Machine-learning estimates, not calculations

| Crystal | Functional | Remark | Result |
|---|---|---|---|
| Cu₃Al (021) on a ZrPtGe (001) substrate | ML-r²SCAN+rVV10 | - | interface separation energy 3.16 J/m² |
| tetragonal PbTiO₃ (100) on a KLaTe₂ (011̄2) substrate | ML-r²SCAN+rVV10 | - | interface separation energy 0.5 J/m² |
| P6/mmm NbB2(10-11) on Pm-3m Na3OCl(110) | ML-r²SCAN+rVV10 | this method failed a lab check: work of separation | interface separation energy 0.95 J/m² |
| Ti₅Se₄ (100) on a Nb₃Si₂ (100) substrate | ML-r²SCAN+rVV10 | - | interface separation energy 1.72 J/m² |
| NbIr₃ (100) on a ZrB₂ (112̄0) substrate | ML-r²SCAN+rVV10 | - | interface separation energy 5.33 J/m² |
| Sb (0001) on a Hf₅Te₄ (110) substrate | ML-r²SCAN+rVV10 | - | interface separation energy 0.55 J/m² |
| Ge (110) on a Sb₂Se₃ (101) substrate | ML-r²SCAN+rVV10 | - | interface separation energy 0.72 J/m² |
| La (111) coating on Al-ended LiAlO₂ (101) (γ-LiAlO2 type) | ML-r²SCAN+rVV10 | this method failed a lab check: a work of adhesion's change between two substrates | work of interfacial separation per unit area 2.17 J/m² |
| LaH₂ (110) on a BaMoO₄ (001) substrate | ML-r²SCAN+rVV10 | this method failed a lab check: work of separation | interface separation energy 0.97 J/m² |
| Nb₅Ge₃ (110) on a Mo₃Si (110) substrate | ML-r²SCAN+rVV10 | - | interface separation energy 4.89 J/m² |
| Mo (100) on a NbB (010) substrate | ML-r²SCAN+rVV10 | - | interface separation energy 7.42 J/m² |
| Ru (0001) on an AgCd₂GaS₄ (100) substrate | ML-r²SCAN+rVV10 | this method failed a lab check: work of separation | interface separation energy 2.07 J/m² |